Neural-network predictions for possibly hypothetical materials (not first-principles results)

ML-r2SCAN run on V2PdBa (Pmmn) finished: magnetic moment = 0.000 μB per atom